Surrogate-model predictions

ML-predicted HSE06 predicts that substitutional Sc on the Ce sublattice beside Be in place of one Ce atom in cubic CeO2 has a binding energy of the 0 complex of 0.85 eV.
surrogate HSE06 predicts that a complex of F at an O site and a Mn_i interstitial in monoclinic HfO2 (space group P21/c) has an energy lowering upon pairing, F_O(-1) + Mn_i(-1) → F_O–Mn_i(-2) of 0.94 eV.
surrogate HSE06 predicts that a cobalt atom at an interstitial site paired with a copper atom at an interstitial site in BN (space group F-43m) has a complex binding energy for total charge +4 of -1.81 eV.
estimated HSE06 gives B on Si's site next to interstitial Cu in α-quartz SiO2 a neutral-state association energy of 6.24 eV.